Provenance: each value below was estimated by a machine-learned model emulating the named method, and none was calculated or measured. Some random noise has been added.

Checked the surrogate HSE06 binding energy for a defect pair in hafnon, HfSiO4 with the F-on-O substitution next to P occupying one O site (remark: all defects neutral) and got 4.1 eV.
The entry for the Si_Mo substitutional defect and Sn substituting for Te in adjacent positions in the monolayer MoTe2 lattice records the surrogate HSE06 binding energy (energy released when two neutral defects form a neutral pair) as 1.5 eV.
For a system consisting of cuprite Cu2O containing substitutional Br on the O site and the Hf interstitial as nearest neighbours (remark: all defects neutral), the surrogate HSE06 pairwise binding energy is 1.04 eV.
The surrogate HSE06 value of the complex binding energy (sum of the two neutral formation energies minus that of the neutral pair) for AlAs containing a single La atom replacing Al and the Bi_As substitutional defect as nearest neighbours is 0.10 eV.
Here the pair binding strength (energy by which the neutral pair lies below its separate neutral constituents) for Pd at a site normally held by Ga and an interstitial Cr atom in adjacent positions in the GaP (F-43m) lattice is given by surrogate HSE06 as 1.8 eV.
The surrogate HSE06 value of the pair binding energy (neutral charge states, negative if unbound) for an interstitial O atom in the first coordination shell of As at a site normally held by La in rhombohedral LaAlO3 is about 3.58 eV.
The surrogate HSE06 prediction for the binding energy (drop in energy from two distant neutral defects to one neutral pair) of substitutional Bi on the P site and Pd at an interstitial site in adjacent positions in the InP (F-43m) lattice is 0.4 eV.
In the surrogate HSE06 description of Sr on the La sublattice adjacent to interstitial Li in rhombohedral LaAlO3, the association energy (energy released on pairing, with all species neutral) is 5.03 eV.
Next is interstitial Ag and N occupying one As site on neighbouring sites in AlAs (F-43m), where surrogate HSE06 puts the pair binding energy (energy of the isolated neutral defects minus that of the neutral pair) at about 0.22 eV.
Within surrogate HSE06, the neutral-pair binding energy (positive when the pair is more stable than its separate neutral parts) for bixbyite Sc2O3 with As at a site normally held by Sc sitting right next to Cd at a site normally held by Sc comes to 4.4 eV.
The predicted complex binding energy (sum of the two neutral formation energies minus that of the neutral pair) for an interstitial Hf atom in the first coordination shell of the Co interstitial in CdTe, using surrogate HSE06, is 2.3 eV.
The surrogate HSE06 prediction for the pair stabilization energy (energy saved by combining two neutral defects into a neutral complex) of a vacancy left by a missing O atom in the first coordination shell of the Pt_i defect in Sc2O3 is 3.87 eV.
The pair binding energy (energy of the isolated neutral defects minus that of the neutral pair) that surrogate HSE06 assigns to an extra Au atom between lattice sites and Ru at an interstitial site in adjacent positions in the ZrSiO4 (I41/amd) lattice is 2.0 eV.
